Approximate values from a learned model for materials that may not exist.

## V(110) in contact with WO3(001)
ML-r2SCAN+rVV10 results
remark: this method failed a lab check
ideal work of separation (W_sep): 3.16 J/m2

## Au(001) on Ti-ended Ti2AlN(0001) (211 MAX structure)
ML-r2SCAN+rVV10 results
remark: this method failed a lab check
ideal work of separation (W_sep): 4.58 J/m2

## RuAl(110) in contact with tungsten carbide-structured TaN(10−10)
ML-r2SCAN+rVV10 results
remark: this method failed a lab check
ideal work of separation (W_sep): 2.85 J/m2

## Re(0001) on RuO2(110) (rutile structure)
ML-r2SCAN+rVV10 results
remark: this method failed a lab check
ideal work of separation (W_sep): 2.99 J/m2

## Pb(001) in contact with V-terminated V2AlC(0001)
ML-r2SCAN+rVV10 results
remark: this method failed a lab check
ideal work of separation (W_sep): 2.58 J/m2

## K(110) in contact with HfGeO4(112)
ML-r2SCAN+rVV10 results
remark: this method failed a lab check
ideal work of separation (W_sep): 1.41 J/m2

## Ni(111) on TaSi2(10−11) (C40 structure)
ML-r2SCAN+rVV10 results
remark: this method failed a lab check
ideal work of separation (W_sep): 4.19 J/m2

## La(111) in contact with AlN(11−20)
ML-r2SCAN+rVV10 results
remark: this method failed a lab check
ideal work of separation (W_sep): 1.98 J/m2

## Bi(0001) in contact with MoB(112)
ML-r2SCAN+rVV10 results
remark: this method failed a lab check
ideal work of separation (W_sep): 1.17 J/m2

## Ca(111) in contact with Ti-terminated Ti2SC(0001)
ML-r2SCAN+rVV10 results
remark: this method failed a lab check
ideal work of separation (W_sep): 2.22 J/m2

## Ca(111) in contact with RuSi(110)
ML-r2SCAN+rVV10 results
remark: this method failed a lab check
ideal work of separation (W_sep): 2.37 J/m2

## Ta(110) on YOF(0001) (rhombohedral oxyfluoride structure)
ML-r2SCAN+rVV10 results
remark: this method failed a lab check
ideal work of separation (W_sep): 0.60 J/m2

## Au(111) on W2C(101) (ζ-Fe2N structure)
ML-r2SCAN+rVV10 results
remark: this method failed a lab check
ideal work of separation (W_sep): 2.96 J/m2

## Cu3Au(111) in contact with YF3(001)
ML-r2SCAN+rVV10 results
remark: this method failed a lab check
ideal work of separation (W_sep): 0.59 J/m2

## Ta(110) on Nb2O5(110) (B-type pentoxide structure)
ML-r2SCAN+rVV10 results
remark: this method failed a lab check
ideal work of separation (W_sep): 2.66 J/m2

## Ni(111) in contact with Zr-terminated CaZrO3(010)
ML-r2SCAN+rVV10 results
remark: this method failed a lab check
ideal work of separation (W_sep): 1.64 J/m2

## Cu3Au(111) on Na2O(110) (antifluorite structure)
ML-r2SCAN+rVV10 results
remark: this method failed a lab check
ideal work of separation (W_sep): 1.08 J/m2

## Re(0001) in contact with OsO2(101)
ML-r2SCAN+rVV10 results
remark: this method failed a lab check
ideal work of separation (W_sep): 3.39 J/m2

## Pt(111) on Zr-ended CaZrO3(010) (orthorhombic perovskite structure)
ML-r2SCAN+rVV10 results
remark: this method failed a lab check
ideal work of separation (W_sep): 1.55 J/m2

## Cu(111) in contact with Ta2C(0001)
ML-r2SCAN+rVV10 results
remark: this method failed a lab check
ideal work of separation (W_sep): 4.43 J/m2

## Ce(001) in contact with ZrSiO4(100)
ML-r2SCAN+rVV10 results
remark: this method failed a lab check
ideal work of separation (W_sep): 1.40 J/m2

## K(110) on Ta-ended TaN(0001) (ε-TaN structure)
ML-r2SCAN+rVV10 results
remark: this method failed a lab check
ideal work of separation (W_sep): 1.33 J/m2

## CuZn(110) in contact with LiNbO3(11−20)
ML-r2SCAN+rVV10 results
remark: this method failed a lab check
ideal work of separation (W_sep): 0.76 J/m2

## Cu3Au(111) in contact with corundum-structured In2O3(01−12)
ML-r2SCAN+rVV10 results
remark: this method failed a lab check
ideal work of separation (W_sep): 1.58 J/m2

## K(110) in contact with LiYF4(112)
ML-r2SCAN+rVV10 results
remark: this method failed a lab check
ideal work of separation (W_sep): 0.25 J/m2

## Pd(001) on HfSiO4(100) (zircon structure)
ML-r2SCAN+rVV10 results
remark: this method failed a lab check
ideal work of separation (W_sep): 1.08 J/m2

## Fe(110) in contact with Ta-terminated tungsten carbide-structured TaN(10−11)
ML-r2SCAN+rVV10 results
remark: this method failed a lab check
ideal work of separation (W_sep): 4.42 J/m2

## CuPd(110) in contact with Ti-terminated TiB2(0001)
ML-r2SCAN+rVV10 results
remark: this method failed a lab check
ideal work of separation (W_sep): 4.99 J/m2

## TiAl(101) in contact with V-terminated VB2(0001)
ML-r2SCAN+rVV10 results
remark: this method failed a lab check
ideal work of separation (W_sep): 4.66 J/m2

## In(101) in contact with ZnTiO3(10−14)
ML-r2SCAN+rVV10 results
remark: this method failed a lab check
ideal work of separation (W_sep): 0.58 J/m2

## Pd(111) in contact with corundum-structured Al2O3(01−12)
ML-r2SCAN+rVV10 results
remark: this method failed a lab check
ideal work of separation (W_sep): 1.39 J/m2

## Rh(111) in contact with MgF2(100)
ML-r2SCAN+rVV10 results
remark: this method failed a lab check
ideal work of separation (W_sep): 0.42 J/m2